# Neural-network predictions for possibly hypothetical materials

Calculations on a vacant N site in monoclinic C10H10N2 in P2_1, No. 4 with ML-DD-RSH-CAM (remark: further charges may be stable) yield a (+1/0) charge transition level above the VBM of 1.3 eV.
Calculations on an interstitial Cu atom in hexagonal MoWSe2S2 in P-6m2, No. 187 with ML-r2SCAN+rVV10 with HSE06 band edges (remark: further charges may be stable) yield a (+1/0) charge transition level above the VBM of 1.2 eV.
With ML-HSE06 hybrid DFT, we obtain for As on Si's site in Ba2SiTe4 in P21/m (remark: further charges may be stable) a (+1/0) charge transition level above the VBM of 0.7 eV.
With ML-HSE06 hybrid DFT, we obtain for a Mg self-interstitial in orthorhombic MgGe2Te3 in Immm, No. 71 (remark: further charges may be stable) a (+1/0) charge transition level above the VBM of 0.6 eV.